* Mn6Ir5Sn in Cmmm: ML-r²SCAN Pugh ratio (K/G) 1.9
* Nb2O5 in Cmmm: ML-r²SCAN Pugh ratio (K/G) 3.2
* Cs2Ti12Ge3Bi6S3 in Cm: ML-r²SCAN Pugh ratio (K/G) 1.6
* NbZr3Ni2 in Pmc21: ML-r²SCAN Pugh ratio (K/G) 3.6
* Cs3NiO3 in C2/m: ML-r²SCAN+U+rVV10 Pugh ratio (K/G) 2.8
* Cs3CdFe2Ni2F15 in Pnn2: ML-r²SCAN+U Pugh ratio (K/G) 2.0
* O2Ga9Al in P4/mmm: ML-r²SCAN Pugh ratio (K/G) 4.3
* ordered SrTe0.5S0.5 in R-3m: ML-r²SCAN+rVV10 Pugh ratio (K/G) 1.5
* YMn2Zn3 in Imma: ML-r²SCAN Pugh ratio (K/G) 1.6
* SrMg2Sn2 in P4/nmm: ML-r²SCAN Pugh ratio (K/G) 1.7
* LaW2Si2C in P4/mmm: ML-r²SCAN Pugh ratio (K/G) 1.5
* Cu2SnP2 in P-3m1: ML-r²SCAN Pugh ratio (K/G) 2.6
* Ca2AgLuO6 in C2/m: ML-r²SCAN Pugh ratio (K/G) 2.7
* Gd2Ta2O7Cl2 in C2/m: ML-r²SCAN Pugh ratio (K/G) 2.2
* La5Sc3O in I4/mcm: ML-r²SCAN Pugh ratio (K/G) 1.8
* RbBO2 in R-3c: ML-r²SCAN Pugh ratio (K/G) 2.6
* Hf2Zr3Sn5Te2F3 in I4/mmm: ML-r²SCAN Pugh ratio (K/G) 1.9
* AlGa2Ni4Ge3Rh8 in R3m: ML-r²SCAN Pugh ratio (K/G) 2.8
* Sr2Rh2Si in C2/m: ML-r²SCAN Pugh ratio (K/G) 2.6
* KSc2Mn2TlFe2 in P-3m1: ML-r²SCAN Pugh ratio (K/G) 1.8
* BiFeLa2O6 in R3: ML-r²SCAN+U Pugh ratio (K/G) 2.5
* Cd5Al8 in C2: ML-r²SCAN Pugh ratio (K/G) 3.3
* LuBi(AlO3)2 in Pmma: ML-r²SCAN Pugh ratio (K/G) 1.6
* Mo4Ga2CN in P-3m1: ML-r²SCAN Pugh ratio (K/G) 2.2
* Sr4Al4SbPd11Pt2 in P4/n: ML-r²SCAN Pugh ratio (K/G) 3.0
* SrMg5Ag2 in Immm: ML-r²SCAN Pugh ratio (K/G) 2.4
* Sm2Y2Ag4GeSb5 in P31m: ML-r²SCAN Pugh ratio (K/G) 2.2
* ScU3TaFeO14 in P-1: ML-r²SCAN+U Pugh ratio (K/G) 2.3
* Sr2LaMg9 in R-3m: ML-r²SCAN Pugh ratio (K/G) 1.7
* FeCr3O6 in P1: ML-r²SCAN+U Pugh ratio (K/G) 2.2
* InY4Se8 in F-43m: ML-r²SCAN Pugh ratio (K/G) 3.8
* YbPdIn in P-62m: ML-r²SCAN Pugh ratio (K/G) 3.1